Formula, Functional, Remark, n-SBH [eV]
PtTe2/c-BN (110) Schottky contact, ML-r²SCAN with HSE06 band edges, this method failed a lab check, 2.4